Estimates, from a fitted model

# ML-estimated bandgap [eV]; ML-estimated ΔH_f [eV/atom]; ML-estimated Debye temperature [kelvin]; ML-estimated compression modulus [GPa]; ML-estimated heat conductivity [W m⁻¹ K⁻¹]
AgGa2SbTe2 is 0.74 -0.28 204 47 1.46
Na2PtBr6 is 1.7 -1.0 131 16 0.78
HoGeAsSe is 0.64 -1.1 258 62 2.26
Ho3AlN4 is 2.5 -1.8 455 170 3.39
CsTa3(TeO6)2 is 3.9 -2.4 303 76 1.71
TaSe4Ag3 is 2.3 -0.45 141 22 0.97
PrB0.5In0.5O3 is 4.3 -3.1 422 140 2.59
Na2.76Tl0.24GaS3 is 3.0 -1.2 257 30 1.08
BaVF7 is 3.9 -3.3 288 40 1.36
Pr4S2.4Se0.6O4 is 2.6 -3.2 322 90 2.36
AgAlSiTe4 is 1.7 -0.33 189 32 1.10
Ta4VNi6AuS20 is 0.70 -0.79 263 41 2.19
MgCu2Sn0.94Pb0.06S4 is 1.6 -0.74 299 66 2.66
Sr3As3BrO10 is 4.7 -2.3 358 73 1.75
Ba3In2As4 [#58] is 0.8 -1.0 210 40 1.06
LiCa2Zn2N3 is 2.1 -0.68 502 90 5.3